1. La3B3TeMo8C4 (P-42m, No. 111): ML-r2SCAN G 80 GPa
2. NiCoLa4 (I4mm, No. 107), Ni_La + La_Ni antisite pair, charge: 0: ML-r2SCAN swap energy ΔE_swap for two nearby atoms 2.9 eV
3. interface of Ge with Ga0.3125In0.6875P, strained to InP (001): ML-HSE06 + SOC (remark: this method failed a lab check) conduction band step from Ge to In0.6875Ga0.3125P 0.3 eV
4. Bi (R-3m, No. 166), Te in dilute solid solution: ML-r²SCAN+rVV10 enthalpy of solution from the pure element -0.1 eV